Estimates, from a fitted model

Columns: ML-estimated fundamental gap [eV]; ML-estimated coefficient of thermal expansion [ppm/K]; ML-estimated room-temperature thermal conductivity [W m⁻¹ K⁻¹]; ML-estimated enthalpy of formation [eV/at.]; ML-estimated bulk modulus K [GPa]
Nb0.2Ta0.8NO, 2.17 5.5 4.9 -2.08 284
Na0.8Rb0.2AsS2, 2.31 28.0 1.0 -0.69 18.6
Co0.6Fe0.4AsS, 0.27 9.9 7.0 -0.48 128
BSe, 2.78 9.1 80 -0.39 41.0
Na3Ca3Al0.9Ga0.1As4 (space group P63mc, hexagonal), 1.66 17.1 1.6 -0.95 40.4
FeB2P3, 0.58 7.8 21 -0.46 159
Al1.34KO6Te0.66, 4.19 15.0 2.6 -1.94 66
Ge3WO6, 2.42 10.6 5.4 -1.66 50.0
SrMnSeF, 2.11 15.9 3.2 -2.39 58
Ce0.06In1.94O3, 3.53 9.0 7.5 -1.96 177
Ca3.6La0.4Bi3, 0.34 17.1 0.9 -1.00 40.4
K2HfCl6 (space group Fm-3m, cubic), 5.03 33.2 1.0 -2.27 15.8
BN0.3P0.7, 2.02 3.9 63 -0.56 192
Sr2MnAg2(SeO)2, 1.33 15.7 1.3 -1.68 64
EuP2BiO8, 2.93 8.6 2.9 -2.66 98
Ta2Fe3PdO9, 1.78 7.3 2.9 -2.16 162